ML-r2SCAN predicts that a (130)-oriented Mg4AlPSe4 surface (Cmc21, orthorhombic) has an ionization energy of 5.71 eV.